Sr2DyRuO6 [C2/m] by ML-r²SCAN+rVV10 => mean electron mass 0.81 m_e
Na2ZnGeSe4 [I-4] by ML-r²SCAN => mean electron mass 0.35 m_e
Cs3AuSe2 [R-3c] by ML-r²SCAN+rVV10 => mean electron mass 0.42 m_e
NaBiSeO [R3m] by ML-r²SCAN+rVV10 => mean electron mass 0.30 m_e
PbBi2O4 [Cmcm] by ML-r²SCAN => mean electron mass 0.43 m_e
NaCoGe2O6 [C2/m] by ML-r²SCAN+U => mean electron mass 3.9 m_e
Ca3Mo2O9 [C2/c] by ML-HSE06 with spin-orbit coupling where it matters, over all directions => mean electron mass 1.82 m_e
GeSi2Ca6 [C2/c] by ML-r²SCAN => mean electron mass 0.48 m_e
NaAlF4 [P21/c] by ML-r²SCAN => mean electron mass 0.58 m_e
Cd3CaNp2O9 [C2/m] by ML-r²SCAN => mean electron mass 9.5 m_e
NaLiYCrCl8 [F222] by ML-r²SCAN+U+rVV10 => mean electron mass 8.5 m_e
ordered Mg0.5Hg0.5Br2 [R-3m] by ML-r²SCAN+rVV10 => mean electron mass 0.39 m_e